Machine-learning estimates, not calculations

Compound  Symmetry  Case  Theory  Remark  Result
monoclinic ZrO2  P21/c  single Cd atom replacing Zr in the first coordination shell of the Ta_Zr substitutional defect  ML-estimated HSE06  -  binding energy of the complex formed via Cd_Zr(-1) + Ta_Zr(+1) → Cd_Zr–Ta_Zr(0) 0.36 eV
alpha-Al2O3  R-3c  Ga on Al's site next to Sn on Al's site  estimated HSE06  shallow levels aren't counted  transition level for +1/-1 relative to the VBM 5.77 eV
monoclinic HfO2  -  S at an O site beside a Fe_Hf substitution  ML-estimated HSE06  shallow levels aren't counted  -1/-2 level, VBM-referenced 3.39 eV
Sc2O3  Ia-3  interstitial tantalum diffusion, bixbyite, charge +2  estimated HSE06  -  kinetic barrier to long-range diffusion 2.37 eV
4H-SiC  P63mc  Al on C's site next to Ge on C's site  estimated HSE06  -  stabilization energy of the pair in Al_C(+2) + Ge_C(+1) → Al_C–Ge_C(+3) 0.28 eV
wurtzite ZnO  -  Cl_O-Nb_Zn complex  ML-estimated HSE06  shallow levels aren't counted  transition level above valence band (+3/+2) 1.48 eV
BeO  P63mc  Ti(i) in charge state +4, wurtzite  ML-estimated HSE06  -  migration barrier 2.42 eV
silicon  -  Li interstitial next to an extra, interstitial Ni atom  surrogate HSE06  -  binding energy (positive if they attract) (Fermi level at the conduction band's bottom) 0.08 eV